Machine-learning estimates, not calculations

Crystal & Space group & System & Functional & Result \\
\hline
α-Al2O3 & - & substitutional Na on the Al sublattice paired with Se at an O site & ML-estimated HSE06 & E_B (neutral) 3.4 eV \\
α-quartz SiO2 & P3221 & complex of a Cu atom occupying a Si site and a Ge atom occupying a Si site & ML-estimated HSE06 & binding energy for Cu_Si(0) + Ge_Si(0) → Cu_Si–Ge_Si(0) 0.26 eV \\
HfO2 & Pca21 & nearest-neighbor pair of interstitial Mn and substitutional N on the O sublattice & ML-HSE06 & binding energy (positive if they attract) (N_O(-1) + Mn_i(-2) → N_O–Mn_i(-3)) -0.07 eV \\
monoclinic ZrO2 & - & single F atom replacing O and the Ba_Zr substitutional defect on neighbouring sites & ML-predicted HSE06 & neutral complex dissociation energy 4.1 eV \\
anatase TiO2 & - & extra, interstitial H atom paired with an extra, interstitial N atom & ML-predicted HSE06 & reaction energy gain for H_i(+1) + N_i(+3) → H_i–N_i(+4) 0.08 eV \\
bixbyite Y2O3 & - & F_O-La_Y complex & surrogate HSE06 & binding energy (positive if they attract) (Fermi level at the conduction band's bottom) 0.1 eV \\
TeZn & - & pair made of interstitial vanadium and a C-on-Te substitution & ML-HSE06 hybrid DFT & binding energy of the complex for $\mathrm{C_{Te}}$[-2] + $\mathrm{vanadium_{i}}$[+2] -> ($\mathrm{C_{Te}}$–$\mathrm{vanadium_{i}}$)[0] (positive means attraction) 1.89 eV \\
crystalline InGaZnO4, with Ga and Zn ordered in rows & - & single In atom replacing Zn and the Fe interstitial on neighbouring sites & ML-HSE06 & binding energy (positive if they attract) (In_Zn(+1) + Fe_i(0) → In_Zn–Fe_i(+1)) 0.11 eV \\
bulk 2H-WS2 & - & Mo at a site normally held by W paired with Se at a site normally held by S at nearest-neighbour distance & ML-estimated HSE06 & binding energy (positive if they attract) (Fermi level at the conduction band's bottom) -0.1 eV \\
ZB InP & - & B in place of one In atom paired with a Lu_In substitution & surrogate HSE06 & binding energy (positive if they attract) (between neutral defects) 0.08 eV \\
hafnon, HfSiO4 & - & C_i-F_i pair & estimated HSE06 & binding energy at E_F = the conduction band's bottom -0.47 eV \\
w-AlN & - & Ca_Al-Cl_N complex & ML-HSE06 & energy released by the reaction Ca_Al(-1) + Cl_N(0) → Ca_Al–Cl_N(-1) 0.46 eV \\
β-Ga2O3 & C2/m & La on Ga's site next to interstitial Na & ML-HSE06 & binding energy (positive if they attract) (La_Ga(0) + Na_i(+1) → La_Ga–Na_i(+1)) 0.14 eV \\
tetragonal SrTiO3 & - & complex of tin substituting for titanium and a H_i interstitial & ML-predicted HSE06 & binding energy evaluated at mid-gap -0.12 eV \\
wurtzite GaN & P63mc & F on N's site next to Ga on N's site & estimated HSE06 & binding energy for all-neutral constituents 2.08 eV \\
β-Si3N4 & - & calcium replacing a silicon atom next to a silicon vacancy & ML-estimated HSE06 & binding energy (positive if they attract) (between neutral defects) 3.31 eV \\
diamond cubic Si & Fd-3m & extra, interstitial Co atom next to interstitial H & ML-HSE06 & complex binding energy, Co_i(+1) + H_i(-1) → Co_i–H_i(0) 1.27 eV \\
orthorhombic Si2N2O & - & nearest-neighbour pair of P occupying one Si site and Se substituting for N & ML-estimated HSE06 & binding energy evaluated at the conduction band's bottom 0.41 eV \\
zinc-blende BN & - & complex of substitutional molybdenum on the boron sublattice and substitutional tungsten on the boron sublattice & estimated HSE06 & charge-conserving binding energy for Mo_B(+2) + W_B(+2) → Mo_B–W_B(+4) -1.54 eV \\
HfZrO4 & Pc & interstitial manganese beside yttrium substituting for zirconium, an ordered alloy & ML-HSE06 & binding energy (positive if they attract) (Fermi level at the conduction band's bottom) -0.09 eV \\
4H-SiC & - & single Sr atom replacing Si paired with a single Mg atom replacing Si at nearest-neighbour distance & surrogate HSE06 & binding energy (positive if they attract) (Mg_Si(-1) + Sr_Si(0) → Mg_Si–Sr_Si(-1)) 0.85 eV \\
diamond-cubic Ge & - & defect pair of substitutional B and a vanadium interstitial defect & estimated hybrid DFT (HSE06) & binding energy (positive if they attract) (B_Ge(-1) + vanadium_i(+1) → B_Ge–vanadium_i(0)) 0.45 eV \\
2H-WSe2 & P63/mmc & Na on W's site next to Si on W's site & estimated HSE06 & binding energy of the 0 complex 1.11 eV \\
bixbyite In2O3 & - & Cu_In-O_In pair & ML-estimated HSE06 & binding energy (attraction positive) for Cu_In(-2) + O_In(+1) → Cu_In–O_In(-1) 1.27 eV \\